Machine-learning estimates, not calculations

Crystal; Method; Remark; Ideal work of separation [J m⁻²]
AlSb(111)B (F-43m)/RbLaSe2(0001) (R-3m) junction; estimated r2SCAN+rVV10; -; 0.44
Mg3NF3(100) (Pm-3m)/GaAs(100) (F-43m) junction; estimated r2SCAN+rVV10; -; 1.08
FePd(001) (P4/mmm)/Ag(100) (Fm-3m) junction; estimated r2SCAN+rVV10; -; 2.97
Mo3Ga(100) (Pm-3n)/Ta5Ge3(110) (I4/mcm) junction; estimated r2SCAN+rVV10; -; 4.7
Pmmn RuB2(110) on Pm-3m TiIr3(110); estimated r2SCAN+rVV10; -; 5.18
TbAs(100) (Fm-3m)/Cs2SnCl6(110) (Fm-3m) junction; estimated r2SCAN+rVV10; this method failed a lab check: work of separation; 0.47
Pnma SrGd2O4(001) on Fddd InOF(011); estimated r2SCAN+rVV10; -; 1.59
Ca4P2O(001) (I4/mmm)/InAs(100) (F-43m) junction; estimated r2SCAN+rVV10; -; 0.94
SnO(001) (P4/nmm)/Cu2ZnSiTe4(001) (I-42m) junction; estimated r2SCAN+rVV10; -; 0.4
P63/mmc Zr(0001) on P63/mmc Zr2InN(0001); estimated r2SCAN+rVV10; -; 3.88
MgSc2S4(110) (Fd-3m)/Ta3N5(001) (Cmcm) junction; estimated r2SCAN+rVV10; -; 1.05
Rh(001) on LaOBr(001) (matlockite structure); estimated r2SCAN+rVV10; this method failed a lab check: a work of adhesion's change between two substrates; 0.79
CuTe(001) (Pmmn)/K2Se(111) (Fm-3m) junction; estimated r2SCAN+rVV10; this method failed a lab check: work of separation; 0.22
P-62m Pd2Si(0001) on P6/mmm TiB2(0001); estimated r2SCAN+rVV10; -; 4.72
R32 Ni3S2(21-31) on P21/m MoTe2(001); estimated r2SCAN+rVV10; -; 0.34
I4/mmm TiAl3(112) on Fm-3m ZrC(100); estimated r2SCAN+rVV10; -; 2.37
Fe3Si(111) (Fm-3m)/Co(111) (Fm-3m) junction; estimated r2SCAN+rVV10; -; 4.61
Pd2Si(0001) (P-62m)/YI3(0001) (R-3) junction; estimated r2SCAN+rVV10; this method failed a lab check: work of separation; 0.46
MgPd(111) (Pm-3m)/TiB2(10-11) (P6/mmm) junction; estimated r2SCAN+rVV10; -; 2.77
HgPo(110) (Fm-3m)/Ti6Ge5(010) (Ibam) junction; estimated r2SCAN+rVV10; -; 1.94
Ag3Sn(001) (Pmmn)/W(100) (Im-3m) junction; estimated r2SCAN+rVV10; -; 3.43
P4/nmm WO3(001) on F-43m NbFeSb(100); estimated r2SCAN+rVV10; -; 1.3
TaB(010) (Cmcm)/TmIn3(110) (Pm-3m) junction; estimated r2SCAN+rVV10; -; 3.49
InSe(0001) (P63/mmc)/SnSe2(0001) (P-3m1) junction; estimated r2SCAN+rVV10; -; 0.28